## cubic Y3HoZn5In [F-43m]
ML-DFT-r2SCAN results
daylight through a 10 nm film: 20.9 %

## orthorhombic Cu2BeGeTe3Se [P2_12_12_1]
ML-r2SCAN+rVV10 shifted to the HSE06 gap results
predicted onset above band gap: 0.177 eV

## Ba5ZnS6 [C2/m]
ML-r2SCAN+rVV10 results
zero point energy: 25.3 meV/atom

## monoclinic BaPtO2 [P2_1/c], evaluated at temperature T = 300 K
ML-DFT-r2SCAN results
lattice thermal diffusivity: 1.65 mm²/s

## monoclinic CaPbO2 [P2_1/c]
ML-DFT-r2SCAN results
predicted gap slope with log volume: 1.94 eV

## orthorhombic Sr3Mg2SnGe [Imm2]
ML-DFT-r2SCAN results
lowest plasma frequency: 0.84 eV

## monoclinic Rb4NbSi6O16 [P2_1/c]
ML-DFT-r2SCAN results
r2SCAN gap without the coupling: 1.16 eV

## KC3NS2Cl5 [P-1]
ML-r2SCAN+rVV10 results
volume: 21.5 Å³ per atom

## rhombohedral BaCaBiSbO6 [R3]
ML-DFT-r2SCAN results
electron mass (in the ab plane): 0.55 m_e

## rhombohedral InGeO3 [R-3]
ML-r2SCAN+U results
Young's modulus: 135 GPa

## orthorhombic Sr16Te12AsP3 [Cmmm]
ML-DFT-r2SCAN results
mean phonon frequency: 109 cm-1

## InSiSn3 [Pnma]
ML-DFT-r2SCAN results
vibrational free energy (100 K): 14.4 meV/atom